Machine-learning estimates, not calculations

At the ML-r²SCAN+rVV10 level, I-42d AgGaTe2(101) on P42/m PdS(100) shows a W_sep of 0.71 J/m².

According to ML-r²SCAN+rVV10, F-43m GaAs(111)B on R-3m Sr2NI(0001) has a W_sep of 0.19 J/m².

According to ML-r²SCAN+rVV10, Cu6Sn5 (100) on Ni2B (101) has a W_sep of 2.88 J/m².

At the ML-r²SCAN+rVV10 level, LuIr2 (111) on V5Si3 (101) shows a W_sep of 4.96 J/m².

According to ML-r²SCAN+rVV10, TmAu (110) on ZrTe (10-10) has a W_sep of 1.4 J/m².

At the ML-r²SCAN+rVV10 level, Pm-3m BaMoO3(110) on Cmcm TiSi2(021) shows a W_sep of 1.36 J/m².

According to ML-r²SCAN+rVV10, NdS (100) on LaH2 (110) has a W_sep of 0.9 J/m².

According to ML-r²SCAN+rVV10, BaPd (010) on Co2B (110) has a W_sep of 2.05 J/m².